| Compound | Space group | Case | Theory | Remark | Result |
|---|---|---|---|---|---|
| Sr0.5Pb0.5Hf0.25Ge0.75O3/YAlxIn1−xO3 (x = 0.75) heterostructure on a (001) Sr0.5Pb0.5Hf0.25Ge0.75O3 substrate | - | - | an ML model of a dielectric-dependent hybrid + spin-orbit coupling | this method failed a lab check | valence band step from YAl0.75In0.25O3 to Sr0.5Pb0.5Hf0.25Ge0.75O3 0.91 eV |
| Sr3Ta2Sc3 | P63/mcm, hexagonal | (21-30) facet | ML-r2SCAN | - | work function φ 2.64 eV |
| amorphous arsenic-antimony-selenium (23 at.% As, 5 at.% Sb and 72 at.% Se) | - | - | an ML model of a learned potential | - | mass density 4.36 g/cm^3 |
| YZr2N3 | P-3m1 | - | ML-PBEsol | - | electrical resistivity at 300 K 14.4 μΩ-cm |
| Mn2Co3Pu | P6/mmm, hexagonal | (10-10) facet | ML-r2SCAN | - | work function φ 3.55 eV |
| HfTiPtO6 | P312 | - | ML-r2SCAN | - | estimated bandgap 1.95 eV |
| R-3m Ba3Nb2O8(0001)/P-4m2 AlInAs2(100) [zincblende (110)] junction, coincidence cell 2 | - | - | ML-r²SCAN+rVV10 with HSE06 band edges | - | valence band step from AlInAs2 to Ba3Nb2O8 -1.12 eV |
| TiNb2C3 | P-3m1 | (12-31) surface | ML-r2SCAN | - | r²SCAN adsorption energy of H 0.05 eV |
| GdSi2/CdTe(001) contact | - | - | ML-r2SCAN | - | interface energy -0.46 J/m² |
| Hf3ScN5 | P21/m, monoclinic | - | ML-r2SCAN | - | estimated bandgap 0.71 eV |
| Ta(110) on rutile-type MgF2(101) | - | - | ML-r²SCAN+rVV10 with HSE06 band edges | - | n-SBH 2.82 eV |
| a-Lu18.6Hf17.9O63.6 | - | - | ML-r²SCAN with HSE06's shift | a learned potential made the glass; this method failed a lab check | estimated optical gap E_opt from Tauc extrapolation 5.45 eV |
| crystalline Ta3ZrC4 deposited on HfO2, with 2 interfacial O atoms per nm² | - | - | ML-r2SCAN | a learned potential made the glass; this method failed a lab check | EWF 4.69 eV |
| AlAs1−xSbx (x = 0.8125)/In0.375Al0.625As0.5Sb0.5 heterostructure on a (001) GaAs substrate | - | - | ML-HSE06 + spin-orbit coupling | this method failed a lab check | conduction band step from AlAs0.1875Sb0.8125 to In0.375Al0.625As0.5Sb0.5 0.12 eV |
| NbSi2/c-BN(110) contact | - | - | ML-r2SCAN | - | interface energy 3.98 J/m² |
| Sr3Si2 | P43212, tetragonal | (102) facet, from the bulk band edges | ML-r2SCAN | - | valence band maximum below the vacuum level 2.56 eV |